Surrogate-model predictions

monoclinic hafnia, complex formed by Hf-site Mo and a vanadium interstitial defect
functional: ML-HSE06
pair binding energy (positive = bound) for Mo_Hf¹⁻ + vanadiumᵢ⁰ → (Mo_Hf-vanadiumᵢ)¹⁻: 1.01 eV

3C-silicon carbide, nearest-neighbor Niᵢ–Siᵢ pair
functional: ML-HSE06
pair binding energy (positive = bound) for Niᵢ⁰ + Siᵢ¹⁺ → (Niᵢ-Siᵢ)¹⁺: 1 eV